Approximate values from a learned model for possibly hypothetical materials.

## monoclinic Sr$_{6}$Ga$_{3}$Cu$_{9}$Ge$_{16}$ in P2/m
ML-r²SCAN results
estimated band gap: 0.00 eV